Estimates, from a fitted model

For each compound: ML-estimated bulk modulus [GPa]; ML-estimated heat of formation [eV/atom]; ML-estimated linear expansion coefficient [10⁻⁶/K]; ML-estimated highest optical mode frequency [cm⁻¹]
CCr2PrGe2 123 -0.41 12.4 500
BaSr5In6Sn6S27 40.6 -1.13 13.0 360
CeTm2CuSb4 71 -0.93 14.5 180
PdBr4 14.6 -0.26 28.7 280
Kr0.98Cr0.02 3.68 -0.85 49.3 150
BaPd3C0.256Al0.064 99 -0.51 14.4 390
Zr2C0.7In0.3S 150 -1.43 8.9 510
Se0.96Te0.04 15.2 0.02 30.6 250
Sn3.89Fe0.11Nb2O9 43.6 -2.08 12.3 820
Sr3Cr3In2P10 61 -0.67 11.7 440
Cr2CaC 116 -0.16 11.7 620
Li3SbSe3 24.9 -0.99 22.7 340
Gd3SbO7 155 -3.24 8.8 770
LaFeAsO0.9F0.1 88 -2.01 14.1 450
MgH 43.4 -0.12 27.4 930
RbMgH3 32.0 -0.35 20.5 1100
Hf3Ni5 [Pbam] 160 -0.51 10.6 260
BaH4SO6 33.7 -1.75 25.0 2900
Ni4Sb2O9 186 -1.48 9.4 730
Sc2OsGe2 130 -0.80 10.6 310
DyCd 61 -0.40 14.1 120
Rb4ZnAsSe3S6 19.5 -0.86 27.2 450
LaIrO3 184 -2.32 8.0 640
Ta3Si 210 -0.35 6.3 310